Estimates for ideal, clean interfaces

When an Ag₃Sn(100)/CoB(001) junction is calculated with surrogate r2SCAN+rVV10, the interfacial work of separation is 2.74 J/m^2.